# ML estimates (not simulated directly)

| Formula | Space group | System | Method | Formation enthalpy [eV] |
|---|---|---|---|---|
| Ba₈SiSnSb₈ | P4₂/nmc | neutral Ba monovacancy (V_{Ba}), Ba-rich limit | ML-r2SCAN | 4.2 |